Q: What does ML-r²SCAN give for a (20-1)-oriented surface of Li₂ZnO₂ (C2/m, no. 12) (from the bulk band edges)?
A: The ionization energy is 4.55 eV.

Task: estimate the ML-r2SCAN+rVV10 result for a (100)-oriented surface of La₁₂F₁₀Sc₂O₁₆ (P2₁2₁2₁, no. 19) (from the bulk band edges).
Answer: ionization energy 5.06 eV

Task: estimate the ML-HSE result for a (01-12)-oriented surface of BaCu₂(AsO₄)₂ (R-3, no. 148) (from the bulk band edges).
Answer: ionization energy 7.90 eV

Q: What does ML-HSE give for a (0001)-oriented surface of Ba₃Lu₄O₉ (R32, no. 155) (from the bulk band edges)?
A: The ionization energy is 2.55 eV.

Q: What does ML-r2SCAN+rVV10 give for a (301)-oriented surface of KY₃O₄F₂ (P2₁, no. 4) (from the bulk band edges)?
A: The ionization energy is 5.28 eV.

Task: estimate the ML-HSE result for a (100)-oriented surface of Nb₃Se₈Br₄ (P2/m, no. 10) (from the bulk band edges).
Answer: ionization energy 5.68 eV

Task: estimate the ML-HSE result for a (102)-oriented surface of Ca₁₆HfGe₁₅O₄₈ (P-1, no. 2) (from the bulk band edges).
Answer: ionization energy 7.22 eV

Q: What does ML-r2SCAN+U give for a (01-12)-oriented surface of CoHfF₆ (R-3m, no. 166) (from the bulk band edges)?
A: The ionization energy is 7.94 eV.

Q: What does ML-HSE give for a (11-1)-oriented surface of Ba₄GaNbO₈ (P2₁/c, no. 14) (from the bulk band edges)?
A: The ionization energy is 4.86 eV.

Task: estimate the ML-r²SCAN result for a (100)-oriented surface of Na₂La₄Sn₂Mo₂O₁₅ (Pna2₁, no. 33) (from the bulk band edges).
Answer: ionization energy 4.26 eV

Task: estimate the ML-HSE result for a (001)-oriented surface of Rb₂K₂ZrPo₄ (Pmmn, no. 59) (from the bulk band edges).
Answer: ionization energy 4.02 eV

Q: What does ML-HSE give for a (010)-oriented surface of AgCdInS₃ (Cm, no. 8) (from the bulk band edges)?
A: The ionization energy is 6.09 eV.

Q: What does ML-HSE give for a (211)-oriented surface of Na₂TeAs₂ (Ibam, no. 72) (from the bulk band edges)?
A: The ionization energy is 4.32 eV.

Q: What does ML-HSE give for a (100)-oriented surface of NdSbO₃ (Pnma, no. 62) (from the bulk band edges) (remark: 4f levels left out)?
A: The ionization energy is 5.67 eV.

Task: estimate the ML-r²SCAN result for a (21-30)-oriented surface of Ba₃SbTiS₇ (P6₃, no. 173) (from the bulk band edges).
Answer: ionization energy 3.46 eV

Task: estimate the ML-HSE result for the (110) surface of C16H16CaO5S (Cmc21) (from the bulk band edges).
Answer: ionization energy 6.13 eV

Q: What does ML-r2SCAN+rVV10 give for a (100)-oriented surface of thulium(III) telluride (C2/m, no. 12) (from the bulk band edges) (remark: 4f levels left out)?
A: The ionization energy is 5.28 eV.

Task: estimate the ML-HSE result for a (11-20)-oriented surface of K₃NSeO₃ (R3c, no. 161) (from the bulk band edges).
Answer: ionization energy 4.47 eV

Task: estimate the ML-r²SCAN result for the (20-1) surface of CoInTiS3 (P21/m) (from the bulk band edges).
Answer: ionization energy 4.79 eV

Task: estimate the ML-r2SCAN+rVV10 result for a (010)-oriented surface of BaIn₂Te₂S₂ (Cccm, no. 66) (from the bulk band edges).
Answer: ionization energy 4.15 eV

Task: estimate the ML-r2SCAN+U result for a (130)-oriented surface of HfV₂O₅ (Cmcm, no. 63) (from the bulk band edges).
Answer: ionization energy 4.64 eV

Q: What does ML-HSE give for a (107)-oriented surface of Ra₃Sr₄S₇ (Immm, no. 71) (from the bulk band edges)?
A: The ionization energy is 4.91 eV.

Task: estimate the ML-r²SCAN result for the (001) surface of B2SbP (I-42d) (from the bulk band edges).
Answer: ionization energy 4.97 eV

Task: estimate the ML-r2SCAN+rVV10 result for a (130)-oriented surface of Mg₂ZnAs₂ (Ibam, no. 72) (from the bulk band edges).
Answer: ionization energy 4.18 eV